Values estimated by a neural network for known or invented materials.

crystal & theory & remark & static relative permittivity \\
\hline
a-Y$_{0.51}$Hf$_{0.49}$O$_{1.23}$N$_{0.35}$ & ML-r²SCAN & a learned potential made the glass & 20.7 \\